Neural-network predictions for possibly hypothetical materials (not first-principles results).

* neodymium oxide (0001) [P-3m1]/magnesium orthosilicate (100) [Pnma] heterojunction: ML-r²SCAN+rVV10 with HSE06 band edges (remark: 4f levels left out) valence band offset of Nd2O3 with respect to Mg2SiO4 0.92 eV
* P4/nmm NaMgAs(001) on F-43m SiC(111)A, fit 3: ML-r²SCAN+rVV10 with HSE06 band edges valence band offset of NaMgAs with respect to SiC -0.44 eV
* barium titanate (11-20) [R3m]/indium oxyfluoride (100) [Fddd] heterojunction: ML-r²SCAN+rVV10 with HSE06 band edges valence band offset of BaTiO3 with respect to InOF 1.01 eV
* calcium selenide (100) [Fm-3m]/KHoS2 (0001) [R-3m] heterojunction, lattice match 2: ML-r²SCAN+rVV10 with HSE06 band edges (remark: 4f levels left out) valence band offset of CaSe with respect to KHoS2 -2.33 eV
* zinc pyrovanadate (021) [C2/m]/boron nitride (0001) [P63/mmc] heterojunction: ML-r²SCAN+rVV10 with HSE06 band edges valence band offset of Zn2V2O7 with respect to BN -2.14 eV
* P-3m1 Ge2Sb2Te5(0001) on C2/c Bi2Se3O10(110): ML-r²SCAN+rVV10 with HSE06 band edges valence band offset of Ge2Sb2Te5 with respect to Bi2Se3O10 3.37 eV
* potassium hexafluorosilicate (111) [Fm-3m]/boron nitride (0001) [P63/mmc] heterojunction, lattice match 2: ML-r²SCAN+rVV10 with HSE06 band edges valence band offset of K2SiF6 with respect to BN -3.20 eV
* thallium monoselenide (100) [I4/mcm]/yttrium fluorosulfide (0001) [P63/mmc] heterojunction: ML-r²SCAN+rVV10 with HSE06 band edges valence band offset of TlSe with respect to YSF 1.29 eV
* lithium chloride (100) [Fm-3m]/magnesium germanium nitride (010) [Pna21] heterojunction: ML-r²SCAN+rVV10 with HSE06 band edges valence band offset of LiCl with respect to MgGeN2 -1.76 eV
* CuPN2 (110) [I-42d]/lead sulfide (111) [Fm-3m] heterojunction: ML-r²SCAN+rVV10 with HSE06 band edges valence band offset of CuPN2 with respect to PbS -1.03 eV
* zinc gallate (110) [Fd-3m]/tin dioxide (100) [P42/mnm] heterojunction: ML-r²SCAN+rVV10 with HSE06 band edges valence band offset of ZnGa2O4 with respect to SnO2 0.59 eV
* molybdenum ditelluride (0001) [P63/mmc]/germanium telluride (110) [Fm-3m] heterojunction: ML-r²SCAN+rVV10 with HSE06 band edges valence band offset of MoTe2 with respect to GeTe -0.62 eV
* Pbam PbZrO3(001) on I-42d CuInTe2(001), fit 2: ML-r²SCAN+rVV10 with HSE06 band edges valence band offset of PbZrO3 with respect to CuInTe2 -0.93 eV
* chromium tribromide (0001) [R-3]/thulium oxysulfide (0001) [P-3m1] heterojunction: ML-r²SCAN+rVV10 with HSE06 band edges (remark: 4f levels left out) valence band offset of CrBr3 with respect to Tm2O2S -1.65 eV
* silica (100) [P41212]/barium germanate (001) [P212121] heterojunction: ML-r²SCAN+rVV10 with HSE06 band edges valence band offset of SiO2 with respect to BaGeO3 -0.57 eV
* CuBS2 (101) [I-42d]/zinc selenide (111)B [F-43m] heterojunction, lattice match 2: ML-r²SCAN+rVV10 with HSE06 band edges valence band offset of CuBS2 with respect to ZnSe 0.23 eV
* potassium hydride (110) [Fm-3m]/lead titanate (100) [P4mm] heterojunction: ML-r²SCAN+rVV10 with HSE06 band edges valence band offset of KH with respect to PbTiO3 0.00 eV
* P4/nmm LaOF(001) on I-42d CuGaS2(101), fit 2: ML-r²SCAN+rVV10 with HSE06 band edges valence band offset of LaOF with respect to CuGaS2 -1.91 eV
* Fm-3m KCl(100) on I41/a CaMoO4(101): ML-r²SCAN+rVV10 with HSE06 band edges valence band offset of KCl with respect to CaMoO4 -0.15 eV
* lithium bromide (100) [Fm-3m]/barium orthovanadate (0001) [R-3m] heterojunction: ML-r²SCAN+rVV10 with HSE06 band edges valence band offset of LiBr with respect to Ba3V2O8 0.49 eV
* C2/m Ga2O3(100) on P42/mnm SnO2(100), fit 3: ML-r²SCAN+rVV10 with HSE06 band edges valence band offset of Ga2O3 with respect to SnO2 0.24 eV
* strontium peroxide (001) [I4/mmm]/cadmium diphosphide (100) [Pna21] heterojunction: ML-r²SCAN+rVV10 with HSE06 band edges valence band offset of SrO2 with respect to CdP2 -1.63 eV
* dysprosium chloride (010) [Cmcm]/Ca3SnO (110) [Pm-3m] heterojunction: ML-r²SCAN+rVV10 with HSE06 band edges (remark: 4f levels left out) valence band offset of DyCl3 with respect to Ca3SnO -4.51 eV
* lanthanum fluoride selenide (0001) [P63/mmc]/Mg3P2O8 (011) [P21/c] heterojunction: ML-r²SCAN+rVV10 with HSE06 band edges valence band offset of LaSeF with respect to Mg3P2O8 3.17 eV
* R-3c Cr2O3(10-11) on C2/c LiTa3O8(010): ML-r²SCAN+rVV10 with HSE06 band edges valence band offset of Cr2O3 with respect to LiTa3O8 1.25 eV
* zinc sulfide (110) [F-43m]/Ba3GeO (010) [Pnma] heterojunction: ML-r²SCAN+rVV10 with HSE06 band edges valence band offset of ZnS with respect to Ba3GeO -2.59 eV
* sodium iodide (110) [Fm-3m]/CdZnTe2 (001) [P-4m2] [zincblende (100)] heterojunction: ML-r²SCAN+rVV10 with HSE06 band edges valence band offset of NaI with respect to CdZnTe2 -1.65 eV
* palladium sulfide (001) [P42/m]/rubidium bromide (100) [Fm-3m] heterojunction: ML-r²SCAN+rVV10 with HSE06 band edges valence band offset of PdS with respect to RbBr 1.63 eV
* praseodymium oxysulfide (0001) [P-3m1]/AlScO3 (001) [Pnma] heterojunction: ML-r²SCAN+rVV10 with HSE06 band edges (remark: 4f levels left out) valence band offset of Pr2O2S with respect to AlScO3 0.89 eV
* magnesium telluride (11-20) [P63mc]/aluminum nitride (10-10) [P63mc] heterojunction: ML-r²SCAN+rVV10 with HSE06 band edges valence band offset of MgTe with respect to AlN 1.48 eV
* Pn-3m Cu2O(110) on Pnma Sr2Sn(001), fit 2: ML-r²SCAN+rVV10 with HSE06 band edges valence band offset of Cu2O with respect to Sr2Sn -1.55 eV
* lithium chloride (100) [Fm-3m]/silica (10-11) [P3221] heterojunction, lattice match 2: ML-r²SCAN+rVV10 with HSE06 band edges valence band offset of LiCl with respect to SiO2 1.24 eV